Surrogate-model predictions

Within ML-hybrid DFT (HSE06), the Sb$_\text{Ga}$–O$_\text{As}$ complex in CuAu-type In$_{0.5}$Ga$_{0.5}$As (long-range-ordered alloy) (remark: shallow levels aren't counted) is found to have an E(2+/+) - E$_{VBM}$ of 0.14 eV.
Within ML-hybrid DFT (HSE06), the H$_\text{i}$–Li$_\text{Ti}$ complex in antiferrodistortive SrTiO$_{3}$ is found to have a binding energy E$_{b}$ for Li$_\text{Ti}^{-}$ + H$_\text{i}^{+}$ → (Li$_\text{Ti}$–H$_\text{i}$)$^{0}$ (positive if bound) of 0.39 eV.
Co$_\text{i}$ diffusion in zinc-blende CdTe (q=-1) was studied in surrogate hybrid DFT (HSE06), where its migration barrier equals 0.62 eV.
Bi migration by the interstitial mechanism in Al2O3 (R-3c) (corundum, charge +1) was studied in estimated hybrid DFT (HSE06), where its migration barrier equals 1.78 eV.
Within estimated DFT (r2SCAN), the Se–vacancy pair moving on the Ge sublattice in diamond-cubic Ge (q=-2) is found to have a migration barrier of 1.41 eV.
The Te$_\text{O}$–Hf$_\text{La}$ complex in hexagonal La$_{2}$O$_{3}$ was studied in ML-hybrid DFT (HSE06), where its binding energy E$_{b}$ for neutral defects (positive if bound) equals 0.93 eV.
Within ML-estimated DFT (r2SCAN), the La–vacancy pair moving on the Si sublattice in 4H-SiC (q=-2) is found to have a migration barrier of 3.68 eV.
Li on Si's site next to O on Si's site in α-quartz SiO2 (P3221) was studied in ML-estimated hybrid DFT (HSE06), where its binding energy E$_{b}$ for Li$_\text{Si}^{-}$ + O$_\text{Si}^{0}$ → (Li$_\text{Si}$–O$_\text{Si}$)$^{-}$ (positive if bound) equals 2.71 eV.
The Vac$_\text{As}$–Ca$_\text{Al}$ complex in zinc-blende AlAs was studied in ML-estimated hybrid DFT (HSE06), where its binding energy E$_{b}$ for neutral defects (positive if bound) equals 2.66 eV.
Pd migration by the interstitial mechanism in GaN (P63mc) (wurtzite, charge +1) was studied in surrogate DFT (r2SCAN), where its migration barrier equals 0.65 eV.
The Cu$_\text{i}$–S$_\text{Ge}$ complex in zinc-blende Si$_{0.5}$Ge$_{0.5}$ (F$\bar{4}$3m) (long-range-ordered alloy) was studied in surrogate hybrid DFT (HSE06), where its binding energy E$_{b}$ for S$_\text{Ge}^{0}$ + Cu$_\text{i}^{0}$ → (S$_\text{Ge}$–Cu$_\text{i}$)$^{0}$ (positive if bound) equals 1.17 eV.
Within ML-predicted hybrid DFT (HSE06), the Cu$_\text{i}$–Sn$_\text{Ga}$ complex in beta-Ga$_{2}$O$_{3}$ (C2/m) is found to have a binding energy E$_{b}$ for Sn$_\text{Ga}^{+}$ + Cu$_\text{i}^{-}$ → (Sn$_\text{Ga}$–Cu$_\text{i}$)$^{0}$ (positive if bound) of 0.8 eV.
Sn$_\text{i}$ diffusion in rhombohedral LiTaO$_{3}$ (q=0) was studied in ML-predicted DFT (r2SCAN), where its migration barrier equals 1.01 eV.
Within ML-predicted hybrid DFT (HSE06), magnesium at the zinc position paired with potassium at the zinc position in ZnTe is found to have a binding energy E$_{b}$ for K$_\text{Zn}^{+}$ + Mg$_\text{Zn}^{0}$ → (K$_\text{Zn}$–Mg$_\text{Zn}$)$^{+}$ (positive if bound) of 0.17 eV.
Within ML-predicted DFT (r2SCAN), the Nb–vacancy pair moving on the Zr sublattice in rock-salt ZrN is found to have a migration barrier of 4.44 eV.
Within estimated hybrid DFT (HSE06), the Li$_\text{i}$–P$_\text{O}$ complex in alpha-quartz GeO$_{2}$ (remark: shallow levels aren't counted) is found to have an E(3+/2+) - E$_{VBM}$ of 0.86 eV.
Within ML-predicted hybrid DFT (HSE06), the F$_\text{i}$–Mn$_\text{Mo}$ complex in molybdenite (MoS$_{2}$) (P6$_{3}$/mmc) (remark: shallow levels aren't counted) is found to have an E(-/2-) - E$_{VBM}$ of 1.31 eV.
Within ML-predicted hybrid DFT (HSE06), Se on As's site next to interstitial Li in zinc-blende GaAs (F-43m) (remark: shallow levels aren't counted) is found to have an E(2+/0) - E$_{VBM}$ of 1.2 eV.
Within surrogate hybrid DFT (HSE06), the S$_\text{O}$–Li$_\text{Hf}$ complex in monoclinic HfO$_{2}$ is found to have a binding energy E$_{b}$ for Fermi level in the middle of the gap (positive if bound) of 1.52 eV.
The Hf$_\text{Zr}$–Cd$_\text{Si}$ complex in zircon-type ZrSiO$_{4}$ was studied in ML-estimated hybrid DFT (HSE06), where its binding energy E$_{b}$ for Cd$_\text{Si}^{-}$ + Hf$_\text{Zr}^{0}$ → (Cd$_\text{Si}$–Hf$_\text{Zr}$)$^{-}$ (positive if bound) equals 0.21 eV.
The Sr$_\text{Si}$–C$_\text{N}$ complex in β-Si$_{3}$N$_{4}$ was studied in estimated hybrid DFT (HSE06) (remark: shallow levels aren't counted), where its E(2-/3-) - E$_{VBM}$ equals 3.88 eV.
Within estimated hybrid DFT (HSE06), As on O's site next to Ti on Zr's site in HfZrO4 (Pc) (an ordered alloy) is found to have a binding energy E$_{b}$ for As$_\text{O}^{-}$ + Ti$_\text{Zr}^{-}$ → (As$_\text{O}$–Ti$_\text{Zr}$)$^{2-}$ (positive if bound) of 0.22 eV.
The H$_\text{i}$–Si$_\text{Sn}$ complex in cassiterite (SnO$_{2}$) was studied in ML-predicted hybrid DFT (HSE06), where its binding energy E$_{b}$ for Si$_\text{Sn}^{+}$ + H$_\text{i}^{+}$ → (Si$_\text{Sn}$–H$_\text{i}$)$^{2+}$ (positive if bound) equals 0.03 eV.
Se$_\text{i}$ diffusion in bixbyite Y$_{2}$O$_{3}$ (q=-2) was studied in ML-DFT (r2SCAN), where its migration barrier equals 1.64 eV.
Within estimated hybrid DFT (HSE06), the Vac$_\text{Be}$–C$_\text{O}$ complex in alpha-BeO (remark: shallow levels aren't counted) is found to have an E(4+/3+) - E$_{VBM}$ of 0.88 eV.
Within estimated hybrid DFT (HSE06), the Re$_\text{Si}$–P$_\text{O}$ complex in HfSiO$_{4}$ (I4$_{1}$/amd) (remark: shallow levels aren't counted) is found to have an E$_{CBM}$ - E(8+/6+) of 6.18 eV.
Within surrogate DFT (r2SCAN), Pt$_\text{i}$ diffusion in rhombohedral YOF (q=+1) is found to have a migration barrier of 1.62 eV.
Within surrogate hybrid DFT (HSE06), the Sn$_\text{C}$–Se$_\text{C}$ complex in diamond (C) (remark: shallow levels aren't counted) is found to have an E(+/0) - E$_{VBM}$ of 3.05 eV.
Within ML-DFT (r2SCAN), S migration by the interstitial mechanism in CaF2 (Fm-3m) (fluorite-type, charge 0) is found to have a migration barrier of 0.62 eV.
The C$_\text{i}$–Zn$_\text{Ga}$ complex in zinc-blende GaP (F$\bar{4}$3m) was studied in ML-predicted hybrid DFT (HSE06) (remark: shallow levels aren't counted), where its E(0/-) - E$_{VBM}$ equals 1.07 eV.
Within ML-predicted hybrid DFT (HSE06), the Sn$_\text{In}$–Cd$_\text{Ga}$ complex in InGaZnO$_{4}$ (P2/m) (long-range-ordered alloy) is found to have a binding energy E$_{b}$ for Cd$_\text{Ga}^{0}$ + Sn$_\text{In}^{+}$ → (Cd$_\text{Ga}$–Sn$_\text{In}$)$^{+}$ (positive if bound) of 0.06 eV.
Within ML-DFT (r2SCAN), the N–vacancy pair moving on the S sublattice in zinc-blende ZnS (q=+1) is found to have a migration barrier of 1.99 eV.